Properties predicted by machine learning for real and hypothetical materials.

When C3H14F5Fr in P-1 is calculated with ML-r2SCAN with spin–orbit coupling, the r2SCAN gap with the coupling is 7.53 eV. We ran ML-r2SCAN with spin–orbit coupling on CdCsClF2 in P4mm, tetragonal and found that its r2SCAN gap with the coupling is 3.80 eV. We ran ML-r2SCAN with spin–orbit coupling on HfAl4Sn2TeS9 in P1 and found that its r2SCAN gap with the coupling is 2.01 eV. When LaZnInSe3 in Pnma is calculated with ML-r2SCAN with spin–orbit coupling, the r2SCAN gap with the coupling is 1.33 eV. When CuTlSe in Pmma, orthorhombic is calculated with ML-r2SCAN with spin–orbit coupling, the r2SCAN gap with the coupling is 0.12 eV. When C16O12N2 in P21/c, monoclinic is calculated with ML-r2SCAN with spin–orbit coupling, the r2SCAN gap with the coupling is 1.58 eV. When C10H2I4F3NO2 in P-1, triclinic is calculated with ML-r2SCAN with spin–orbit coupling, the r2SCAN gap with the coupling is 2.10 eV. When GaRbSb in C2/m, monoclinic is calculated with ML-r2SCAN with spin–orbit coupling, the r2SCAN gap with the coupling is 0.31 eV. When C9H11CoO2Se in P21/c, monoclinic is calculated with ML-r2SCAN with spin–orbit coupling, the r2SCAN gap with the coupling is 2.04 eV. When Pd2Ho2O7 in Fd-3m, cubic is calculated with ML-r2SCAN with spin–orbit coupling (remark: 4f levels left out), the r2SCAN gap with the coupling is 1.39 eV. When CrMg9Cs3N9 in P-42m, tetragonal is calculated with ML-r2SCAN with spin–orbit coupling, the r2SCAN gap with the coupling is 1.56 eV. When C7F7ClO4 in P-1, triclinic is calculated with ML-r2SCAN with spin–orbit coupling, the r2SCAN gap with the coupling is 3.62 eV. When NaY3SiS7 in P63 is calculated with ML-r2SCAN with spin–orbit coupling, the r2SCAN gap with the coupling is 2.60 eV. We ran ML-r2SCAN with spin–orbit coupling on GaFrSe2 in C2/c, monoclinic and found that its r2SCAN gap with the coupling is 2.66 eV. When VO(PO4) in C2/m is calculated with ML-r2SCAN with spin–orbit coupling, the r2SCAN gap with the coupling is 1.88 eV. When NaCaBr2Cl in Cm is calculated with ML-r2SCAN with spin–orbit coupling, the r2SCAN gap with the coupling is 5.32 eV. When HgCd3H4Se4I4 in Cmm2, orthorhombic is calculated with ML-r2SCAN with spin–orbit coupling, the r2SCAN gap with the coupling is 1.95 eV. We ran ML-r2SCAN with spin–orbit coupling on La3ErIn9Ga3Se24 in P21/m (remark: 4f levels left out) and found that its r2SCAN gap with the coupling is 1.31 eV. We ran ML-r2SCAN with spin–orbit coupling on Fr4Ca2TaTl2Cl13 in C2/c and found that its r2SCAN gap with the coupling is 1.13 eV. We ran ML-r2SCAN with spin–orbit coupling on YLa2K3Te6 in C2/m, monoclinic and found that its r2SCAN gap with the coupling is 1.61 eV. We ran ML-r2SCAN with spin–orbit coupling on SrLi2SeCl2 in Cmc21, orthorhombic and found that its r2SCAN gap with the coupling is 3.99 eV. We ran ML-r2SCAN with spin–orbit coupling on In2MgO2Se2 in C2, monoclinic and found that its r2SCAN gap with the coupling is 1.25 eV. We ran ML-r2SCAN with spin–orbit coupling on OsRbOBr4 in C2/m, monoclinic and found that its r2SCAN gap with the coupling is 0.33 eV. We ran ML-r2SCAN with spin–orbit coupling on GeH2F4 in P63mc, hexagonal and found that its r2SCAN gap with the coupling is 5.95 eV. When Zn2SrCs2Se4 in P-3m1, trigonal is calculated with ML-r2SCAN with spin–orbit coupling, the r2SCAN gap with the coupling is 1.83 eV. We ran ML-r2SCAN with spin–orbit coupling on Cs3BrF8 in Cm, monoclinic and found that its r2SCAN gap with the coupling is 3.56 eV. We ran ML-r2SCAN with spin–orbit coupling on Ba3PN in Pm-3m, cubic and found that its r2SCAN gap with the coupling is 0.31 eV. We ran ML-r2SCAN with spin–orbit coupling on ZnNa2SiSe4 in I-4, tetragonal and found that its r2SCAN gap with the coupling is 2.88 eV. We ran ML-r2SCAN with spin–orbit coupling on Rb2BeSe2 in Ibam and found that its r2SCAN gap with the coupling is 3.18 eV. We ran ML-r2SCAN with spin–orbit coupling on ZnMg7Ba8N8F8 in Pc, monoclinic and found that its r2SCAN gap with the coupling is 2.05 eV. When CeLi2S3 in C2/m, monoclinic is calculated with ML-r2SCAN with spin–orbit coupling, the r2SCAN gap with the coupling is 1.22 eV. We ran ML-r2SCAN with spin–orbit coupling on Ca3OSe2 in C2/c, monoclinic and found that its r2SCAN gap with the coupling is 3.06 eV.